Surrogate-model predictions

formula; case; method; remark; result
m-ZrO2; first-neighbour pair formed by a single Ga atom replacing O and substitutional W on the Zr site; estimated HSE06; shallow levels aren't counted; location of ε(+2/+1) above the valence band edge 2.5 eV
β-Ga2O3; Li on Ga's site next to a vacancy of Ga; estimated HSE06; shallow levels aren't counted; position of the -1/-2 level above the VBM 2.06 eV
alpha-quartz SiO2; 1NN complex of an empty O lattice site with Sc at a site normally held by Si; estimated HSE06; shallow levels aren't counted; energy of the +1/-1 transition above the valence band top 4.2 eV
rhombohedral LaAlO3; P at a site normally held by O adjacent to an empty O lattice site; ML-estimated HSE06; shallow levels aren't counted; transition level above valence band (+3/+1) 2.08 eV